These calculated values have been blurred a little, so none is exact.

For the metastable transition level ε(-1/0) measured down from the CBM for Si$_{\mathrm{Hf}}$-Ta$_{\mathrm{Hf}}$ in orthorhombic HfO$_{2}$ (hafnium oxide) (Pca2$_{1}$, #29), the approximate HSE06 hybrid DFT value is about 1.37 eV.
Approximate r2SCAN meta-GGA predicts the ΔE relative to the closest pair (lowest found, q = -2, d = 5.35 Å) for Ge on Y's site next to a vacancy of Y in cubic Y2O3 (Ia-3) to be 0.70 eV.
Density functional theory with approximate HSE06 + spin-orbit coupling puts the barrier height for holes going from MgS to Al$_{0.0625}$Ga$_{0.9375}$As for magnesium sulfide/Al$_{x}$Ga$_{1-x}$As (x = 0.0625) on Ge(110) at about -2.6 eV.
Applied to Al$_{0.0625}$Ga$_{0.9375}$As$_{0.75}$P$_{0.25}$/AlAs$_{1-x}$P$_{x}$ (x = 0.4375) on GaAs(001), approximate HSE06 + spin-orbit coupling gives the barrier height for holes going from Al$_{0.0625}$Ga$_{0.9375}$As$_{0.75}$P$_{0.25}$ to AlAs$_{0.5625}$P$_{0.4375}$ as about 0.7 eV.
Approximate HSE06 hybrid DFT metastable transition level ε(+5/+6) measured down from the CBM for C$_{\mathrm{O}}$-Ti$_{\mathrm{Hf}}$ in monoclinic ordered Hf$_{0.5}$Zr$_{0.5}$O$_{2}$ (Pc, #7, atomically ordered alloy) (remark: the host may rearrange around C_O–Ti_Hf(+6); C_O–Ti_Hf(+6) may not be converged): 2.10 eV.
Our approximate HSE06 + spin-orbit coupling estimate of the barrier height for electrons going from InAs to In$_{0.5}$Ga$_{0.5}$Sb for InAs/In0.5Ga0.5Sb on In0.125Al0.875Sb(001) is about 0.88 eV.
Evaluating the binding energy E$_{b}$ for (Ba$_{\mathrm{Hf}}$-Ta$_{\mathrm{Hf}}$)′′′ from Ba$_{\mathrm{Hf}}$′′ + Ta$_{\mathrm{Hf}}$′ (energy released on pairing) for Ba on Hf's site next to Ta on Hf's site in monoclinic HfO2 (P21/c) with approximate r2SCAN meta-GGA gives -0.4 eV.
Our approximate HSE06 hybrid DFT estimate of the binding energy E$_{b}$ for Fermi level at the conduction band minimum (energy released on pairing) for Sn$_{\mathrm{Ge}}$-Sn$_{\mathrm{Ge}}$ in diamond-cubic germanium is -0.3 eV.
Next is In in place of Al or Ga at the interface of Al0.25Ga0.75N on GaN(0001) (2.85×10¹⁴ per cm²), where approximate r2SCAN meta-GGA puts the change in the band offsets of Al$_{0.25}$Ga$_{0.75}$N relative to GaN at -0.1 eV.
